Estimates from a network trained on simulations for possibly hypothetical materials (not simulated directly):

FeB4 deposited on Ge (111) was studied in ML-r2SCAN with HSE06 band edges (remark: this method failed a lab check), where its n-type Schottky barrier equals 0.64 eV.